These calculated values have been blurred a little, so none is exact

- 4H-carborundum, Al–B defect pair (AlSi–BSi): approximate hybrid DFT (HSE06) pair binding energy (energy cost of separating the pair) for Al_Si (q = -1) + B_Si (q = -1) → (Al_Si–B_Si) (q = -2) -0.1 eV
- 2H-MoS2 (P63/mmc), P on S's site next to Re on Mo's site: approximate hybrid DFT (HSE06) (remark: the donor level of Re_Mo is probably too deep) pair binding energy (energy cost of separating the pair) for neutral defects 1.72 eV
- HfSiO4 (I41/amd), Si on Hf's site next to Y on Hf's site: approximate hybrid DFT (HSE06) pair binding energy (energy cost of separating the pair) for Si_Hf (q = -1) + Y_Hf (q = -1) → (Si_Hf–Y_Hf) (q = -2) -0.54 eV
- monoclinic HfO2 (P21/c), Mg on Hf's site next to Si on Hf's site: approximate hybrid DFT (HSE06) (remark: the host may rearrange around Mg_Hf–Si_Hf(+1); a lower state of Mg_Hf–Si_Hf(+1) may be missing) pair binding energy (energy cost of separating the pair) for Mg_Hf (q = 0) + Si_Hf (q = +1) → (Mg_Hf–Si_Hf) (q = +1) 1.32 eV